Surrogate-model predictions

| Crystal | Functional | Remark | Work of separation [J/m²] |
|---|---|---|---|
| P63/mcm Ti5Si3(10-10) on R-3m PdCoO2(0001) | estimated r²SCAN+rVV10 | - | 5.77 |
| orthorhombic In4Te3 (010)/cubic PbSe (100) stack | estimated r²SCAN+rVV10 | - | 0.25 |
| Pm-3m AuZn(100) on R32 Ni3Se2(10-11) | estimated r²SCAN+rVV10 | - | 1.58 |
| cubic Mo (111)/hexagonal YB2 (11-20) stack | estimated r²SCAN+rVV10 | - | 3.69 |
| orthorhombic LaAsTe (001)/cubic BeTe (100) stack | estimated r²SCAN+rVV10 | - | 0.93 |
| La (001)/MnP-type IrSi (011) stack | estimated r²SCAN+rVV10 | this method has passed no lab check, and failed one on pairs that react | 3.36 |
| R-3m HgIn(10-14) on I4/mmm NbPd3(112) | estimated r²SCAN+rVV10 | - | 2.42 |
| P63mc BeO(10-10) on Fm-3m CsH(100) | estimated r²SCAN+rVV10 | - | 0.59 |
| I4/mmm Pt2Si(100) on I4/m Nb5Se4(110) | estimated r²SCAN+rVV10 | - | 1.54 |
| tetragonal V3B2 (201)/cubic Cu (100) stack | estimated r²SCAN+rVV10 | - | 3.91 |
| orthorhombic Ru5Si3 (010)/hexagonal Ti2GaC (0001) stack | estimated r²SCAN+rVV10 | - | 5.07 |
| Pm-3m TaIr3(111) on R-3m PtCoO2(01-12) | estimated r²SCAN+rVV10 | - | 3.04 |
| P6222 TaGe2(10-10) on P4/mmm CuAu(001) | estimated r²SCAN+rVV10 | - | 3.22 |
| Pnma TiB(001) on Fm-3m Th(110) | estimated r²SCAN+rVV10 | - | 3.53 |
| cubic Cu (110)/cubic Ca3PN (110) stack | estimated r²SCAN+rVV10 | this method failed a lab check: work of separation | 1.8 |
| cubic PdCu3 (110)/tetragonal Cu2ZnSnS4 (100) stack | estimated r²SCAN+rVV10 | this method failed a lab check: work of separation | 1.92 |
| Rh (111)/B-terminated aluminium diboride-type NbB2 (0001) stack | estimated r²SCAN+rVV10 | this method has passed no lab check, and failed one on pairs that react | 5 |
| hexagonal Be (0001)/monoclinic Co2Al9 (101) stack | estimated r²SCAN+rVV10 | - | 2.83 |
| hexagonal Ru7B3 (0001)/rhombohedral RbHoSe2 (0001) stack | estimated r²SCAN+rVV10 | this method failed a lab check: work of separation | 0.56 |
| cubic AcH2 (111)/tetragonal CaCrO4 (100) stack | estimated r²SCAN+rVV10 | this method failed a lab check: work of separation | 2.45 |
| C2/m Pt3Si(11-1) on R-3m As(0001) | estimated r²SCAN+rVV10 | - | 1.55 |
| triclinic HfZrO4 (101) [baddeleyite (-101)]/rhombohedral CdCN2 (01-12) stack | estimated r²SCAN+rVV10 | - | 1.47 |
| cubic K2O (111)/rhombohedral KErTe2 (0001) stack | estimated r²SCAN+rVV10 | - | 0.64 |
| cubic RuAl (100)/hexagonal YCu5 (10-10) stack | estimated r²SCAN+rVV10 | - | 4.11 |
| cubic Ni (110)/cubic NaI (100) stack | estimated r²SCAN+rVV10 | this method failed a lab check: work of separation | 0.78 |
| I4/mcm TiSb2(110) on Fm-3m BaO(100) | estimated r²SCAN+rVV10 | this method failed a lab check: work of separation | 0.62 |
| cubic Yb (100)/cubic ZnGa2O4 (100) stack | estimated r²SCAN+rVV10 | this method failed a lab check: work of separation | 3.01 |
| tetragonal AlGaAs2 (100) [zincblende (110)]/orthorhombic Ag2GeS3 (100) stack | estimated r²SCAN+rVV10 | - | 0.5 |
| I4/mcm W2B(101) on I41/amd HfSiO4(101) | estimated r²SCAN+rVV10 | this method failed a lab check: work of separation | 2.01 |
| tetragonal HfO2 (100)/rhombohedral MgPdF6 (01-12) stack | estimated r²SCAN+rVV10 | - | 0.9 |
| I-43d Y2C3(110) on Pm-3m BaMoO3(110) | estimated r²SCAN+rVV10 | - | 2.43 |
| rhombohedral PdCoO2 (01-15)/tetragonal NdSF (001) stack | estimated r²SCAN+rVV10 | this method failed a lab check: work of separation | 1.5 |